Surrogate-model predictions

crystal  functional  interfacial work of separation [J/m2]
Pnma TcP3(100) on I41/a CaWO4(001)  surrogate r²SCAN+rVV10  0.4